Estimates, from a fitted model

ML-estimated elastic constant C13 [GPa]
Sr$_2$TaW$_3$ is 44
KRbNb$_4$SO$_{14}$ is 39
Li$_8$PbS$_6$ is 21
F2 is 2.7
ZrIn$_2$Se$_3$ is 16
EuBrF is 35
Ca3GdB3O9 is 78
CaIF is 14
H$_{1.98}$Si$_{0.02}$ is 0.42
ScB$_{0.4}$S$_{1.6}$ is 47
Se$_{0.8}$As$_{0.2}$ is 16
LuN$_4$ is 42
Rb$_{0.75}$K$_{0.25}$Br$_{1.87}$ is 7.5
GaPSe$_4$ is 22
TmTlS$_2$ is 32
YSiB$_2$Ni$_2$ [I4/mmm, tetragonal] is 110